Estimated by a model fitted to DFT

When cubic SrMg(110)/cubic PrMg₂(110) is calculated with surrogate r2SCAN+rVV10, the work of separation (WoS) is 1.4 J m-2.
When hexagonal Ti(101̄1)/tetragonal Mo₃B₂(110) is calculated with surrogate r2SCAN+rVV10, the work of separation (WoS) is 5.9 J m-2.
When I41md TaAs(001) on R3c LiTaO3(11-20) is calculated with surrogate r2SCAN+rVV10 (remark: this method failed a lab check: work of separation), the work of separation (WoS) is 2.3 J m-2.
We ran surrogate r2SCAN+rVV10 on Zr(0001) on ReB2(11−20) (rhenium diboride structure) (remark: this method has passed no lab check, and failed one on pairs that react) and found that its interfacial cleavage energy is 5.3 J m-2.
When tetragonal MoSi₂(110)/cubic HoAs(100) is calculated with surrogate r2SCAN+rVV10, the work of separation (WoS) is 1.8 J m-2.
When cubic CuAu₃(100)/cubic BaZrO₃(110) is calculated with surrogate r2SCAN+rVV10 (remark: this method failed a lab check: work of separation), the work of separation (WoS) is 1.2 J m-2.
We ran surrogate r2SCAN+rVV10 on cubic TaIr₃(111)/tetragonal SrCu₂O₂(100) (remark: this method failed a lab check: work of separation) and found that its work of separation (WoS) is 2.2 J m-2.
When cubic YbIn(111)/cubic Cu(100) is calculated with surrogate r2SCAN+rVV10, the work of separation (WoS) is 2.6 J m-2.
We ran surrogate r2SCAN+rVV10 on tetragonal Nb₄N₅(100)/monoclinic BiSe₂(101̄) (remark: this method failed a lab check: work of separation) and found that its work of separation (WoS) is 1.3 J m-2.
We ran surrogate r2SCAN+rVV10 on cubic ZrMo₂(111)/hexagonal Hf(0001) and found that its work of separation (WoS) is 5.7 J m-2.
We ran surrogate r2SCAN+rVV10 on tetragonal CoGa₃(111)/hexagonal Y₅Ge₃(0001) and found that its work of separation (WoS) is 2.7 J m-2.
When cubic Ir₂P(100)/cubic LaTe(100) is calculated with surrogate r2SCAN+rVV10, the work of separation (WoS) is 3 J m-2.